Estimates, from a fitted model

Furthermore, LuAl3B4O12 exhibits an ML-estimated bandgap of 6.61 eV.
Furthermore, Bi3Se2ClO11 exhibits an ML-estimated bandgap of 3.46 eV.
Furthermore, K0.4Rb0.6EuPO4 (space group No. 62) exhibits an ML-estimated bandgap of 2.95 eV.
Furthermore, Co6Ga32Se21 exhibits an ML-estimated bandgap of 0.86 eV.